Learned estimates of DFT results for possibly hypothetical materials (not first-principles results)

crystal, symmetry, case, theory, remark, result
La3Al2CrO9, P-3m1, -, ML-r2SCAN+U, -, energy of the next same-spin conduction band above the lowest conduction band 0.17 eV
Er6Sc7Sb10As2, P63/mcm, -, ML-r2SCAN+rVV10, -, interband contribution to ε2 at 1.5 eV 14.1
Ba3Ga4Al2, P-6m2, -, ML-r2SCAN, -, bulk modulus −V(∂P/∂V) 40 GPa
TiCuTeO6, P-31c, calculated at 300 K, ML-r2SCAN, -, median relaxation time τ of the heat carriers 6.8 ps
FeMo2Pt4Au, Cm, -, ML-r2SCAN, -, universal elastic anisotropy (AU) 0.48
NbPdCo2, P4/mmm, -, ML-r2SCAN, -, smallest principal Drude plasma energy ħω_p 3.37 eV
VPt6Ag, P4/mmm, -, ML-r2SCAN, -, predicted SOC-corrected band gap 0.00 eV
Rb3PF8, P63/mmc, -, ML-r2SCAN shifted to the HSE06 gap, -, predicted absorption onset relative to the band gap 0.800 eV
MnNi2Bi14Pd9Rh4, P4mm, -, ML-r2SCAN, -, −ε1/ε2 at 633 nm 0.22
BaTa4CuB8O24, P-1, -, ML-r2SCAN, -, highest polar longitudinal optical phonon frequency 1532 cm-1
Ba3YIrO6, R-3c, at 300 K, ML-r2SCAN, -, phonon thermal conductivity κph in grains of size 100 nm 3.90 W/(m·K)
Lu15ScZr16O56, C2, -, ML-r2SCAN, -, electron DOS effective mass 3.4 m0
TiGeO4, Cmmm, substitutional aluminum impurity at the titanium site, ML-r2SCAN with HSE06 band edges, further charges may be stable, (0/1-) charge transition level below the CBM 2.49 eV
Sr2ZnI6(010) slab, Pc, from the bulk band edges, ML-HSE06, -, electron affinity χ 2.67 eV
Al5OsRh4, P4/mmm, -, ML-r2SCAN, -, reflectance (λ = 550 nm) 45.2 %
Zr2WO, P4/mmm, -, ML-r2SCAN, -, "constant-volume specific heat (Cv, 298 K) 0.233 J g⁻¹ K⁻¹"